formula	space group	functional	result
barium zinc titanium nitride (BaZnTi2N4)	R3, rhombohedral	ML-DFT (r2SCAN)	high-frequency dielectric constant ε_∞ 7.08
Mg2SiO4	P21/c, monoclinic	ML-DFT (r2SCAN)	clamped-ion permittivity ε_∞ computed with the r2SCAN functional 2.75
vanadium bromide (VBr3)	P-1, triclinic	ML-r2SCAN+U+rVV10 and HSE06	high-frequency dielectric constant ε_∞ 4.29
K2Si2H7	I4122, tetragonal	ML-DFT (r2SCAN)	high-frequency dielectric constant ε_∞ 2.94
Li3(CrO3)(OH)	P21/m, monoclinic	ML-r2SCAN and r2SCAN+rVV10	high-frequency dielectric constant ε_∞ 3.20
Al4ZnCd7Cu4S16	P2, monoclinic	ML-hybrid DFT (HSE06)	high-frequency dielectric constant ε_∞ 5.32
Li16Nb2SeSb8	R-3, rhombohedral	ML-hybrid DFT (HSE06)	high-frequency dielectric constant ε_∞ 9.5
Be4As2S	P3m1, trigonal	ML-hybrid DFT (HSE06)	high-frequency dielectric constant ε_∞ 8.5
Ra3Te2O9	P63/mmc, hexagonal	ML-DFT (r2SCAN)	clamped-ion permittivity ε_∞ computed with the r2SCAN functional 3.56
barium hafnium oxide (Ba4HfO6)	P-421m, tetragonal	ML-DFT (r2SCAN)	high-frequency dielectric constant ε_∞ 3.84
NaBa4Sc2B8O18Cl3	P42nm, tetragonal	ML-DFT (r2SCAN)	clamped-ion permittivity ε_∞ computed with the r2SCAN functional 2.94
NiGeSe2	P1, triclinic	ML-hybrid DFT (HSE06)	high-frequency dielectric constant ε_∞ 14.6
CsAg	P213	ML-DFT (r2SCAN)	high-frequency dielectric constant ε_∞ 6.10
MgNb2Ga2CuO10	P-1, triclinic	ML-hybrid DFT (HSE06)	high-frequency dielectric constant ε_∞ 4.07
Y2TeO5	C2/c, monoclinic	ML-hybrid DFT (HSE06)	high-frequency dielectric constant ε_∞ 3.97
N7H5KAs5P	P-1, triclinic	ML-hybrid DFT (HSE06)	high-frequency dielectric constant ε_∞ 4.54
C2H6KSi4O4P	Fdd2, orthorhombic	ML-r2SCAN and r2SCAN+rVV10	high-frequency dielectric constant ε_∞ 2.63
Ca2LaSbO6	P21/c, monoclinic	ML-r2SCANh	high-frequency dielectric constant ε_∞ 3.67
SrLaO3	R-3	ML-DFT (r2SCAN)	high-frequency dielectric constant ε_∞ 3.74
MgGa2SiO6	Cmcm, orthorhombic	ML-hybrid DFT (HSE06)	high-frequency dielectric constant ε_∞ 3.05
Ag3PSe4	Pmn21, orthorhombic	ML-DFT (r2SCAN)	clamped-ion permittivity ε_∞ computed with the r2SCAN functional 8.1
strontium titanium niobium oxide (Sr4Ti3Nb2O15)	P1, triclinic	ML-hybrid DFT (HSE06)	high-frequency dielectric constant ε_∞ 4.82
PAs	P63mc, hexagonal	ML-HSE06, on the structure from r2SCAN+rVV10	ε_∞ (HSE06) 9.7
cesium scandium oxide (CsScO2)	R-3m, rhombohedral	ML-r2SCAN and r2SCAN+rVV10	high-frequency dielectric constant ε_∞ 4.21